Machine-learning estimates, not calculations

We ran surrogate r2SCAN+rVV10 on a B20 PdGa(110)/monoclinic TiS3(001) stack (remark: this method failed a lab check: work of separation) and found that its W_sep is 1.01 J/m^2. When Fd-3m HfMo2(110) on Fm-3m LiCl(100) is calculated with surrogate r2SCAN+rVV10 (remark: this method failed a lab check: work of separation), the W_sep is 0.79 J/m^2.